Surrogate-model predictions for materials that may not exist.

Calculations on LuZnGaO<sub>4</sub>(101) [#10] with ML-DFT (r2SCAN) yield a surface energy of 0.94 J/m².
With ML-DFT (r2SCAN), we obtain for Ba<sub>2</sub>LaMnTc<sub>4</sub>O<sub>15</sub>(0001) [#164] a surface energy of 0.85 J/m².